Surrogate-model predictions

With surrogate r2SCAN+rVV10, we obtain for P6/mmm TiB2(10-12) on P63/mmc NiAs(10-10) a W<sub>sep</sub> of 2.58 J m-2.

With surrogate r2SCAN+rVV10, we obtain for cubic TbNiSb(110) covered by tetragonal ScVO<sub>4</sub>(100) a W<sub>sep</sub> of 1.57 J m-2.

Calculations on tetragonal Dy<sub>2</sub>O<sub>2</sub>Te(103) covered by anti-ThCr2Si2-type Gd<sub>2</sub>BiO<sub>2</sub>(001) with surrogate r2SCAN+rVV10 (remark: this method failed a lab check: work of separation) yield a W<sub>sep</sub> of 1.5 J m-2.

Calculations on tetragonal TiAl(001) covered by cubic TaN(100) with surrogate r2SCAN+rVV10 yield a W<sub>sep</sub> of 4.01 J m-2.

Calculations on pyrochlore Gd<sub>2</sub>Ti<sub>2</sub>O<sub>7</sub>(110) covered by orthorhombic Pd<sub>7</sub>Se<sub>4</sub>(010) with surrogate r2SCAN+rVV10 (remark: this method failed a lab check: work of separation) yield a W<sub>sep</sub> of 1 J m-2.

Calculations on monoclinic Ga<sub>4</sub>GeO<sub>8</sub>(001) covered by bcc Nb(100) with surrogate r2SCAN+rVV10 (remark: this method failed a lab check: work of separation) yield a W<sub>sep</sub> of 2.77 J m-2.

Calculations on orthorhombic BiInO<sub>3</sub>(100) covered by hexagonal Nb<sub>4</sub>AlC<sub>3</sub>(0001) with surrogate r2SCAN+rVV10 (remark: this method failed a lab check: work of separation) yield a W<sub>sep</sub> of 3.3 J m-2.

Calculations on cubic ScAl<sub>3</sub>(100) covered by cubic ZrRu(100) with surrogate r2SCAN+rVV10 yield a W<sub>sep</sub> of 4.76 J m-2.

Calculations on cubic Cu<sub>3</sub>VS<sub>4</sub>(110) covered by hexagonal Ti<sub>5</sub>Si<sub>3</sub>(10-10) with surrogate r2SCAN+rVV10 (remark: this method failed a lab check: work of separation) yield a W<sub>sep</sub> of 2.61 J m-2.

With surrogate r2SCAN+rVV10, we obtain for Fm-3m BaTe(100) on Cmcm NaAlF4(010) a W<sub>sep</sub> of 0.29 J m-2.

With surrogate r2SCAN+rVV10, we obtain for Fm-3m Cu(110) on P-4m2 AlInP2(100) [zincblende (110)] (remark: this method failed a lab check: work of separation) a W<sub>sep</sub> of 1.84 J m-2.

With surrogate r2SCAN+rVV10, we obtain for hexagonal GaS(0001) covered by rhombohedral RbTbSe<sub>2</sub>(11-20) a W<sub>sep</sub> of 0.29 J m-2.